Estimates, from a fitted model

# ML-estimated Young's modulus [GPa]; ML-estimated atomic volume [Å³/atom]; ML-estimated Debye temperature [kelvins]; ML-estimated highest phonon frequency [cm⁻¹]
Ta0.7Nb0.3C0.97 (Fm-3m) 501, 11.00, 634, 625
intermetallic Zr₁.₅Ni₂Sn₁.₅ 184, 17.05, 356, 259
Ce5As3 85, 27.5, 223, 182
SrHCN₇ (P2₁2₁2₁) 40.5, 12.33, 331, 3579
TiHf4SrN4 281, 14.12, 401, 579
Nd2CuAl2O7 221, 11.35, 525, 777
manganese copper silicide (Mn₆Cu₁₆Si₇) 184, 12.51, 422, 355
Mn0.48GeFe0.52Co 181, 12.40, 389, 311
neodymium holmium niobium oxide (NdHo₂NbO₇) (Cmcm) 197, 13.44, 436, 850
Fe0.97Ge3.03N0.86 (I4/mcm) 168, 14.43, 381, 496
intermetallic LaAl₀.₀₅Ni₄.₉₅ 162, 14.38, 362, 298
Gd3Ga4Ge4 105, 20.1, 277, 241
Ba0.795Eu0.1035Y0.1035Ti1.03O2.92 199, 12.78, 457, 721
intermetallic VGa₂ 185, 15.25, 409, 302
As3C7Ti6V4 323, 11.65, 630, 668
Li₈Sc₂C₉O 110, 10.47, 628, 1489
Fe₃GeN 237, 10.81, 438, 650
CrNbTaIrZrC5 368, 11.11, 509, 764
NaBH6C2 (P21/c) 22.5, 9.44, 389, 2983
TaIrS₂O₈ 96, 13.00, 333, 1118
terbium cobalt rhodium germanide (TbCo₀.₉Rh₀.₁Ge) 149, 17.94, 336, 261
hafnium monoxide 314, 12.10, 419, 474
intermetallic AlSn 70, 24.4, 268, 261
intermetallic IrCoCr 383, 12.44, 460, 258